Estimates, from a fitted model

# ML-estimated elastic modulus E [GPa]; ML-estimated Debye temperature [K]; ML-estimated shear modulus [GPa]
K₂SeO₃ | 33.4 257 13.2
RuTi₇ | 136 380 51
Zr₁.₉₇Ni₂Sn₁.₀₃ | 181 358 66
SmFe₈.₃Ga₃.₇ (space group Immm) | 163 375 62
SmRu4Sb12 (space group Im-3) | 131 262 53
Bi2Sn2O7 | 201 406 78
Ti₀.₄₃Nb₀.₅₇C | 512 834 212
YBa₂AsO₆ (space group Fm3̄m) | 217 492 88
Ti0.885Cr0.0896Sc0.0224Se0.0018 | 113 363 43.1
YCu3Ni12Al | 201 425 74
PtTa | 321 302 121
Ti₀.₉Ta₀.₁C | 471 847 197
Ba₇Br₂F₁₂ (space group P6̄) | 61 265 24.5
Mn₂Cr | 211 462 86
Zr₂Ba₃O₇ (space group P4₂/mnm) | 172 453 69
ordered Te₁.₂₅Se₀.₇₅C | 11.8 113 4.69
Dy₁.₆Rh₀.₄O₃ | 190 398 74
HClO3 | 18.6 239 7.4
Co₃GaN | 239 445 92
Sn₂Cl | 34.0 181 13.0
Zr0.5Ti1.5O4 | 217 615 82
MnAl₀.₉Sb₀.₁Cu₂ | 128 333 48.9
EuAsFe₂P | 121 289 48.9
Bi₂BeCa | 56 171 22.4